Estimated by a model fitted to DFT

| Formula | Method | Remark | Interfacial work of separation [J m⁻²] |
|---|---|---|---|
| R-3 SbI3(10-11) on R-3c InBO3(10-14) | estimated r²SCAN+rVV10 | - | 0.5 |
| I4/mcm Ta2Si(101) on Pm-3m CoAl(100) | estimated r²SCAN+rVV10 | - | 5.5 |
| CsCl-type YbIn(111)/MAX-phase Ti2AlN(0001) interface | estimated r²SCAN+rVV10 | - | 3.1 |
| I4/mmm Y2BiO2(103) on I4/mcm Hf2Si(101) | estimated r²SCAN+rVV10 | - | 2 |
| MAX-phase V2GaC(0001)/tetragonal Y2BiO2(103) interface | estimated r²SCAN+rVV10 | - | 2.5 |
| marcasite-type CuSe2(010)/C49 ZrSi2(021) interface | estimated r²SCAN+rVV10 | - | 1.2 |
| trigonal MgCl2(0001)/ilmenite-type CaSnO3(0001) interface | estimated r²SCAN+rVV10 | - | 0.3 |
| β-Mo2N(001)/trigonal Ag2BaS2(10-11) interface | estimated r²SCAN+rVV10 | this method failed a lab check: work of separation | 1.3 |
| Ag(111) on B-ended MgB2(0001) (aluminium diboride structure) | estimated r²SCAN+rVV10 | this method has passed no lab check, and failed one on pairs that react | 2.7 |
| cubic ZrN(100)/hexagonal Nb3Se4(10-10) interface | estimated r²SCAN+rVV10 | - | 1.6 |
| La(001)/VSi2(0001) (C40 type) interface | estimated r²SCAN+rVV10 | this method has passed no lab check, and failed one on pairs that react | 2.6 |
| orthorhombic AuSn4(001)/hexagonal ZrNi3(10-10) interface | estimated r²SCAN+rVV10 | - | 2.7 |
| tetragonal Ta2B(001)/pyrite-type RuSe2(100) interface | estimated r²SCAN+rVV10 | this method failed a lab check: work of separation | 3.6 |
| hexagonal AlN(10-10)/orthorhombic RuP2(001) interface | estimated r²SCAN+rVV10 | - | 2.4 |
| tetragonal TiAl3(112)/hexagonal BaAgSb(0001) interface | estimated r²SCAN+rVV10 | this method failed a lab check: work of separation | 0.6 |
| AgMg(110) on W2C(101) (ζ-Fe2N structure) | estimated r²SCAN+rVV10 | this method has passed no lab check, and failed one on pairs that react | 2.6 |
| hcp Os(10-10)/orthorhombic Bi2SiO5(110) interface | estimated r²SCAN+rVV10 | this method failed a lab check: work of separation | 1.9 |
| Cmce Ga(111) on P6/mmm LaGa2(0001) | estimated r²SCAN+rVV10 | - | 2.6 |
| F-43m CdTe(111)B on Pnma PbBr2(001) | estimated r²SCAN+rVV10 | - | 0.4 |
| cubic BaMoO3(111)/AlB2-type YSi2(10-10) interface | estimated r²SCAN+rVV10 | - | 2.6 |
| cubic TbNiSb(100)/SiC(100) (F-43m) interface | estimated r²SCAN+rVV10 | - | 3.6 |
| hexagonal MoTe2(0001)/cubic GaN(111)A interface | estimated r²SCAN+rVV10 | - | 0.8 |
| cubic YZn(100)/hcp Os(0001) interface | estimated r²SCAN+rVV10 | - | 3.8 |
| Pnma SrCaGe(100) on P2/c ZnWO4(010) | estimated r²SCAN+rVV10 | - | 1 |
| cubic YH2(110)/fcc Cu(100) interface | estimated r²SCAN+rVV10 | - | 2 |
| cubic HfB12(111)/cubic LaH2(111) interface | estimated r²SCAN+rVV10 | - | 3.5 |
| Pm-3m ScPt3(110) on P63mc MoN(10-10) | estimated r²SCAN+rVV10 | - | 3.6 |
| hexagonal Cr2AlC(0001)/tetragonal AgLaOS(102) interface | estimated r²SCAN+rVV10 | this method failed a lab check: work of separation | 2 |
| α-Ga(001)/cubic GaSb(111)A interface | estimated r²SCAN+rVV10 | this method failed a lab check: work of separation | 1.1 |
| hexagonal AlB2(10-11)/hexagonal Nd(0001) interface | estimated r²SCAN+rVV10 | - | 2.8 |
| Ni(001) on Ga2O3(11−20) (corundum structure) | estimated r²SCAN+rVV10 | this method failed a lab check: a work of adhesion's change between two substrates | 2 |
| Rh(111)/AlF3(11−20) (rhombohedral trifluoride type) interface | estimated r²SCAN+rVV10 | this method failed a lab check: a work of adhesion's change between two substrates | 0.3 |